Learned estimates of DFT results for possibly hypothetical materials:

1. GaAgPdIn (F-43m, no. 216): ML-r2SCAN meta-GGA interband ε2 (5 eV) 5.5
2. Sn7Mg2Y5Te14 (C2/m, no. 12): ML-r²SCAN+rVV10 resistivity times mean free path 70 ×10⁻¹⁶ Ω m²